ML-DFT-r2SCAN gives monoclinic Hf₃Mg₈Al₄In₉Pd₅ [Pm] a ΔH_f of -0.41 eV/atom. ML-DFT-r2SCAN gives BaSi on amorphous HfSiO4 (remark: a learned potential made the glass; this method failed a lab check) an effective work function of the metal on the dielectric of 3.62 eV. ML-DFT-HSE06 gives monoclinic K₃NpSb₂Te₆ [C2/m] an estimated bandgap of 1.71 eV. ML-r2SCAN+rVV10 with HSE06 band edges gives a bcc Li(110) contact on triclinic Zn₂V₂O₇(001) (remark: this method failed a lab check) an n-type Schottky barrier of 0.40 eV. ML-r2SCAN+rVV10 predicts that monoclinic ordered Mg₀.₅Zn₀.₅Be₃Te₄ [C2/m] has an effective mass of holes of 0.52 m_0. ML-DFT-r2SCAN gives Pd on amorphous HfO2 (remark: a learned potential made the glass; this method failed a lab check) an effective work function of the metal on the dielectric of 4.96 eV. ML-DFT-r2SCAN predicts that a-SiO₂/(Mg,P)O_x/a-HfO₂ (Mg:P = 50:50 in the interlayer) (remark: a learned potential made the glass; this method failed a lab check; the HfO2 is largely crystalline) has a threshold voltage shift of -0.319 V. ML-r2SCAN+rVV10 predicts that the (001) surface of CdMgIn4Sn2As8 [P-42m] has a γ_surf of 0.81 J m-2. ML-HSE06 + spin-orbit coupling predicts that the junction between InAs and In₀.₈₁₂₅Al₀.₀₆₂₅Ga₀.₁₂₅As on a (001) InP substrate (remark: this method failed a lab check) has a conduction band step from InAs to In₀.₈₁₂₅Al₀.₀₆₂₅Ga₀.₁₂₅As of 0.11 eV. ML-DFT-HSE06 predicts that rhombohedral CaZn₂TeSe₆ [R3] has a high-frequency dielectric constant of 9.0. ML-DFT-r2SCAN predicts that orthorhombic ZnScO(BO₃) [Pnma] has a r2SCAN high-frequency relative permittivity of 3.65. ML-DFT-r2SCAN gives the (0 1 0) surface plane of orthorhombic La₄Au₃Ge [Pmm2] a γ_surf of 0.83 J m-2. ML-r2SCAN+rVV10 gives a film of cubic MgAu(110) on rhombohedral Ga₂O₃(10-11) (remark: this method failed a lab check) a work of separation of 1.96 J m-2. ML-r2SCAN+rVV10 predicts that triclinic Cd₃As₂O₆ [P-1] has a G of 19.7 GPa. ML-r2SCAN+rVV10 with HSE06 band edges gives Al₃Sc(111) deposited on TiO2-ended cubic perovskite-structured BaTiO₃(001) an n-type Schottky barrier of -0.09 eV. ML-r2SCANh predicts that Ba6Nb8NiO27 [P2] has a static dielectric constant ε_0 of 45.5.